Estimated by a model fitted to DFT

When the W2C(010)/CoSn(20-21) interface is calculated with surrogate r²SCAN+rVV10, the work of separation W_sep is 3.6 J/m².

We ran surrogate r²SCAN+rVV10 on P63/mcm Hf5Ge3(10-10) on I4/mcm Mo2B(001) and found that its work of separation W_sep is 4.66 J/m².

When the Ta2N(11-2-1)/HfSi2(001) interface is calculated with surrogate r²SCAN+rVV10, the work of separation W_sep is 4.06 J/m².

When the Ta(110)/Rb2S3(110) interface is calculated with surrogate r²SCAN+rVV10 (remark: this method failed a lab check: work of separation), the work of separation W_sep is 1.65 J/m².

We ran surrogate r²SCAN+rVV10 on the Pd(110)/Si(111) interface (remark: this method failed a lab check: work of separation) and found that its work of separation W_sep is 3.87 J/m².

We ran surrogate r²SCAN+rVV10 on the Ag2BaSnSe4(010)/Be2C(111) interface and found that its work of separation W_sep is 0.38 J/m².

When the ZnGa2Se4(100)/Cu2WS4(001) interface is calculated with surrogate r²SCAN+rVV10, the work of separation W_sep is 0.19 J/m².

When the polar orthorhombic ZrO2(100)/B(01-12) interface is calculated with surrogate r²SCAN+rVV10, the work of separation W_sep is 2.88 J/m².

When the WB2(0001)/Hf2Si(101) interface is calculated with surrogate r²SCAN+rVV10, the work of separation W_sep is 4.61 J/m².

We ran surrogate r²SCAN+rVV10 on I4/mmm Y2BiO2(001) on Pnma IrGe(001) and found that its work of separation W_sep is 2.67 J/m².

When the BaCu4S3(011)/Th2N2Te(103) interface is calculated with surrogate r²SCAN+rVV10, the work of separation W_sep is 1.18 J/m².

When the LaZn(110)/PtSi(101) interface is calculated with surrogate r²SCAN+rVV10, the work of separation W_sep is 2.87 J/m².

When the LiCoO2(10-14)/Ga2Se3(010) interface is calculated with surrogate r²SCAN+rVV10, the work of separation W_sep is 0.54 J/m².

We ran surrogate r²SCAN+rVV10 on the CaAg(001)/CaGeN2(001) interface (remark: this method failed a lab check: work of separation) and found that its work of separation W_sep is 1.88 J/m².

When Pbcn W2C(101) on R3m NiS(11-20) is calculated with surrogate r²SCAN+rVV10, the work of separation W_sep is 3.11 J/m².

When the Sc2C(0001)/Ni3Se2(01-12) interface is calculated with surrogate r²SCAN+rVV10, the work of separation W_sep is 2.34 J/m².

We ran surrogate r²SCAN+rVV10 on the Be(0001)/Cu3Au(111) interface and found that its work of separation W_sep is 3.2 J/m².

We ran surrogate r²SCAN+rVV10 on P6/mmm YSi2(11-20) on P63/mcm Hf5Si3(0001) and found that its work of separation W_sep is 2.95 J/m².

When Pm-3m Ba3SnO(110) on P-43m Cu3VS4(110) is calculated with surrogate r²SCAN+rVV10 (remark: this method failed a lab check: work of separation), the work of separation W_sep is 1.93 J/m².

We ran surrogate r²SCAN+rVV10 on the Fe3O4(110)/TaGe2(10-10) interface and found that its work of separation W_sep is 2.24 J/m².

When Pm-3m NdHg(111) on P-3m1 PtS2(0001) is calculated with surrogate r²SCAN+rVV10 (remark: this method failed a lab check: work of separation), the work of separation W_sep is 2.06 J/m².

When the NdS(100)/TiRu(110) interface is calculated with surrogate r²SCAN+rVV10, the work of separation W_sep is 2.1 J/m².

When W(110) on a TiSi(210) substrate is calculated with surrogate r²SCAN+rVV10 (remark: this method has passed no lab check, and failed one on pairs that react), the work of separation W_sep is 4.19 J/m².

We ran surrogate r²SCAN+rVV10 on P3121 Se(10-10) on R-3m B6P(10-11) and found that its work of separation W_sep is 2.36 J/m².